Estimates for ideal, clean interfaces

| compound | method | remark | work of separation [J m-2] |
|---|---|---|---|
| P-6m2 TaN(11-20) on P-3m1 BaMg2As2(0001) | surrogate r2SCAN+rVV10 | this method failed a lab check: work of separation | 2 |